# Learned estimates of DFT results for known or invented materials (not simulated directly)

ML-r2SCAN run on Eu₂PtH₄ (Pnma, orthorhombic) (remark: without LO-TO splitting) finished: highest phonon wavenumber at q = 0 (without LO–TO splitting) = 1574 cm^-1
ML-r2SCAN run on NpPO₄ (I4₁/acd, tetragonal) (remark: without LO-TO splitting) finished: highest phonon wavenumber at q = 0 (without LO–TO splitting) = 1075 cm^-1